Machine-learning estimates, not calculations

Task: estimate the ML-HSE06 result for an extra, interstitial Co atom beside a Cu atom occupying a Ge site in alpha-quartz GeO2.
Answer: binding energy for Cu_Ge(-2) + Co_i(+1) → Cu_Ge–Co_i(-1) 3.11 eV

Q: What does ML-estimated HSE06 give for the 1NN complex of substitutional Zr on the La site with interstitial H in hexagonal La2O3?
A: The complex binding energy for total charge -2 is 0.03 eV.

Task: estimate the ML-HSE06 result for the Hf_O-H_i pair in baddeleyite-type HfO2.
Answer: binding energy (attraction positive) for Hf_O(+1) + H_i(-1) → Hf_O–H_i(0) 1.81 eV

Q: What does ML-predicted HSE06 give for interstitial Fe beside P at a Ge site in α-Ge?
A: The E_B (neutral) is 0.06 eV.

Q: What does estimated r2SCAN give for Br migration by the vacancy mechanism in BeO [P63mc] (wurtzite, on O's site, paired with a vacancy of O, charge -1)?
A: The hopping barrier for long-range diffusion is 5.41 eV.

Q: What does ML-estimated HSE06 give for a Zn_Si substitution next to interstitial oxygen in α-quartz SiO2 (remark: shallow levels aren't counted)?
A: The -1/-2 thermodynamic level (from VBM) is 4.36 eV.

Q: What does ML-predicted HSE06 give for S in place of one O atom beside substitutional Li on the Al sublattice in α-Al2O3 [R-3c] (remark: shallow levels aren't counted)?
A: The -1/-2 charge-state transition energy above the VBM is 3 eV.

Q: What does surrogate HSE06 give for Li on the B site paired with a Sr_B substitution in cubic BAs [F-43m]?
A: The complex binding energy for total charge -3 is -0.43 eV.

Q: What does estimated HSE06 give for the W vacancy in the first coordination shell of a single Te atom replacing Se in 2H-WSe2?
A: The pair binding energy for a Fermi level at the conduction band's bottom is 0.54 eV.

Task: estimate the ML-HSE06 result for a C_i interstitial beside Mn on the In site in bixbyite In2O3.
Answer: binding energy (positive if they attract) (Mn_In(0) + C_i(+1) → Mn_In–C_i(+1)) 0.85 eV

Q: What does ML-estimated HSE06 give for germanium substituting for zirconium paired with silicon on the zirconium site in monoclinic ZrO2 [P21/c]?
A: The binding energy evaluated at the host's own trapped hole's level is 0.43 eV.

Task: estimate the surrogate HSE06 result for a nearest-neighbor pair of a Na interstitial and N on the B site in hexagonal BN.
Answer: energy lowering upon pairing, N_B(0) + Na_i(-1) → N_B–Na_i(-1) 3.29 eV